Approximate values from a learned model for real and hypothetical materials (not simulated directly)

ML-r2SCAN run on BaPdIn2Si in I4mm, (112) surface finished: surface energy γ = 0.73 J/m^2
ML-r2SCAN and r2SCAN+rVV10 run on YAgS2 in P3m1 finished: optical dielectric constant = 6.30